Approximate values from a learned model for possibly hypothetical materials (not calculations)

We ran ML-r2SCAN meta-GGA on amorphous La59Mg25Y11Cu5 oxide (remark: a learned potential made the glass) and found that its static relative permittivity is 22.6. We ran ML-r2SCAN meta-GGA on Hf₂CuAs₃ in P4̄m2 (remark: without LO-TO splitting) and found that its highest optical phonon frequency at Γ is 231 cm-1. When AuW₇S₁₆ in Cm is calculated with ML-HSE06 hybrid DFT, the predicted band gap is 0.00 eV. When amorphous Ta69Ge24Ti7 oxynitride with 7% N is calculated with ML-HSE06 hybrid DFT (remark: a learned potential made the glass), the predicted electronic gap counting tail states is 4.05 eV. When SrIn₆Sn₂ (0 0 1) in P4/mmm is calculated with an ML model of the study of adsorption in HSE06+D4 (starting from r2SCAN's structures), the CO adsorption energy (HSE06+D4) is -0.36 eV. When NaBiSeS in R3m is calculated with ML-r2SCAN+rVV10, the hole effective mass is 1.14 m0. When single-layer MoSSe (S side down)/Ir(111) is calculated with ML-r2SCAN+rVV10 with HSE06 band edges (remark: this method failed a lab check), the φBn is 0.71 eV. We ran ML-r2SCAN with HSE06 band edges on the LaZn/SiGe(110) interface (remark: this method failed a lab check) and found that its φBn is 0.65 eV. We ran ML-r2SCAN+rVV10 on the (001) surface of AlCuAg2SeO3 in C222 and found that its surface formation energy is 0.91 J/m^2. We ran ML-r2SCAN meta-GGA on NaCa₂OsO₆ in P2₁ and found that its predicted band gap is 0.13 eV. When N vacancy in ZnSi7N10 in Pc is calculated with ML-r2SCAN with HSE06 band edges (remark: further charges may be stable), the trap level Et − Ev (0/-) is 3.60 eV. When Cr₆B₁₂Mo₂W (112̄0) in P3 is calculated with ML-r2SCAN meta-GGA, the work function φ is 4.78 eV. We ran ML-r2SCAN+rVV10 on Ag₃AsS₃(112̄0) covered by CuAlS₂(110) (remark: this method failed a lab check) and found that its W_sep is 0.59 J/m^2. We ran ML-r2SCAN+rVV10 on amorphous Hf50Zr17Ge18Ti15 oxide (remark: a learned potential made the glass) and found that its elastic modulus (E) is 126 GPa. When AlInN₂(100) [wurtzite (11-20)] on top of trigonal La₂O₃(0001) is calculated with ML-r2SCAN+rVV10 with HSE06 band edges, the valence-band offset (AlInN₂ minus La₂O₃) is 1.33 eV. We ran ML-r2SCAN+rVV10 on the (001) surface of Rb2BaTa2O7 in I4/mmm and found that its ionization energy is 3.77 eV. We ran ML-r2SCAN meta-GGA on SrGeV₂O₈ in C2/m (at T = 300 K) and found that its isotopically pure κph is 2.90 W/(m·K). We ran ML-r2SCAN+rVV10 on single-layer ZrS₂/Bi(0001) and found that its Wad (unrelaxed) is 0.35 J/m^2. We ran ML-r2SCAN meta-GGA on the Pd–Si exchange defect in SrPdSi in P2₁3 (charge: 0) and found that its E_f (close antisite pair) is 1.72 eV. When a Fe_Ge center in SnGe₇Te₈ in R3m is calculated with ML-r2SCAN+rVV10 with HSE06 band edges (remark: further charges may be stable), the trap level Et − Ev (0/-) is 0.29 eV. When KTlPb₂Se₄ in P2₁/c (temperature: 300) is calculated with ML-r2SCAN+rVV10, the average LTC at 300 K excluding isotope scattering, from r2SCAN Boltzmann transport calculations is 0.60 W/(m·K). We ran ML-r2SCAN+rVV10 on AuSbS₃ in Pcc2 and found that its conduction-band effective mass is 0.51 m0. We ran ML-r2SCAN+rVV10 with HSE06 band edges on the ZrTe₂(0001)/PtO₂(110) contact (remark: this method failed a lab check) and found that its φBn is 0.79 eV. When Ga2CrSbO8 in Cmmm is calculated with ML-r2SCAN+U, the hole effective mass is 2.00 m0.